Surrogate-model predictions (not simulated directly):

Task: estimate the ML-HSE result for C₂H₄Li₂N₂O₆Se (#14).
Answer: predicted energy band gap 5.59 eV

Q: What does ML-HSE give for Cs₄In₃AlSi₂P₈ (#23)?
A: The predicted energy band gap is 2.32 eV.

Task: estimate the ML-HSE result for Cs₄Ta₇Se₁₄ (#176).
Answer: predicted energy band gap 0.00 eV

Q: What does ML-HSE06+D3 give for CaSb₂Cl₂ (#166)?
A: The predicted energy band gap is 1.43 eV.

Q: What does ML-HSE06+D3 give for RuP2 (P21/c)?
A: The predicted energy band gap is 1.10 eV.

Q: What does ML-HSE give for Rb2CePuSe4 (P2/m)?
A: The predicted energy band gap is 2.20 eV.

Q: What does ML-HSE give for Zn2InSbN4 (Pmn21)?
A: The predicted energy band gap is 1.30 eV.

Task: estimate the ML-HSE06+D3 result for GaSb₃As₆ (#160).
Answer: predicted energy band gap 0.00 eV

Task: estimate the ML-HSE result for NaBa3TeF5 (P4/nmm).
Answer: predicted energy band gap 3.38 eV

Q: What does ML-HSE give for Eu₂H₃Cl (#164)?
A: The predicted energy band gap is 1.19 eV.

Q: What does ML-HSE give for As₂S₅ (#14)?
A: The predicted energy band gap is 2.78 eV.

Q: What does ML-HSE06+D3 give for BaCd2S3 (Cc)?
A: The predicted energy band gap is 2.61 eV.

Q: What does ML-HSE give for Sr23Sc8In2Ag2O28 (P-31c)?
A: The predicted energy band gap is 0.00 eV.

Q: What does ML-G0W0 with spin-orbit coupling give for Cd₅TeSe₄ (#119)?
A: The predicted energy band gap is 1.34 eV.

Task: estimate the ML-GW (G₀W₀@r2SCAN) result for Nd₂TiO₅ (#14) (remark: 4f levels left out).
Answer: predicted energy band gap 6.17 eV

Task: estimate the ML-HSE result for TlGaO(SeO₄) (#6).
Answer: predicted energy band gap 4.41 eV

Q: What does ML-HSEsol give for ZnTi₂Te₄ (#164)?
A: The predicted energy band gap is 0.11 eV.

Task: estimate the ML-HSE result for SrYAgTe2Se (Cmcm).
Answer: predicted energy band gap 1.52 eV

Q: What does ML-HSE give for C17H13ClN4O (P-1)?
A: The predicted energy band gap is 3.42 eV.

Task: estimate the ML-HSE result for Li₅GaS₄ (#161).
Answer: predicted energy band gap 3.89 eV

Task: estimate the ML-HSE result for Cs₈Sr₄CdI₂Cl₁₆ (#1).
Answer: predicted energy band gap 4.83 eV

Q: What does ML-HSE give for NaZnSiO₃(OH) (#19)?
A: The predicted energy band gap is 5.32 eV.

Task: estimate the ML-HSE result for TiGa₄C₄ (#164).
Answer: predicted energy band gap 0.00 eV

Task: estimate the ML-HSE result for Li₂PdS₂ (#166).
Answer: predicted energy band gap 1.58 eV